Estimates, from a fitted model

For each compound: ML-estimated polycrystalline Young's modulus [GPa]; ML-estimated Debye temperature θ_D [kelvins]; ML-estimated atomic volume [Å³]
In2Ag2TeS3: 40.2, 187, 26.0
TiSb2CdRu2: 141, 273, 19.05
VCr2: 228, 534, 12.64
Ti0.03Nb0.97C (space group Fm-3m): 475, 783, 11.05
La0.96Bi0.04Co1.9P2: 163, 389, 16.11
Co3La: 79, 220, 16.00
Al1.29Ga1.71Ni2: 198, 455, 13.63
CaSbNi4: 125, 309, 14.85
TbH9O12Se2: 35.8, 310, 10.84
Nb0.8Ru1.2: 218, 354, 15.24
Y2LaSbO7: 212, 496, 13.69
Ir3DyC: 250, 303, 14.49
Hf0.37Nb0.63B2: 541, 766, 9.19
HgH4N10O4: 17.8, 207, 11.53
TiNbMnZrVC5: 400, 711, 10.63
OGa2: 86, 328, 15.35
Ti6ZnFe7Ru2: 225, 459, 13.32
La0.29Nd0.71B6: 285, 714, 10.12
SiHgIr: 141, 221, 17.16
Sc0.7V0.3C0.88: 293, 719, 11.86
CdGe3: 74, 246, 21.5
TbAuPb0.3In0.7: 106, 207, 23.0
SnYb2C2: 101, 244, 17.68
Ca3Fe: 27.7, 234, 33.4
IrCu: 255, 340, 13.05
AgCa2N: 73, 312, 21.1
B2S: 279, 911, 10.70
NiPHO4: 133, 574, 9.77
Zr0.87Lu0.13O1.926: 221, 528, 11.70
Sr5I3FO15: 87, 338, 14.64
Ta0.9Mo0.1C: 511, 597, 10.95
SnGe3Pt9: 153, 227, 15.65